crystal  functional  remark  formation energy E_f [eV atom⁻¹]
glassy SiLaOxNy (Si:La = 90:10, O:N = 91:9)  ML-r²SCAN  a learned potential made the glass  -2.8
glassy Si0.51S0.49  ML-r2SCAN+D3  a learned potential made the glass  -0.4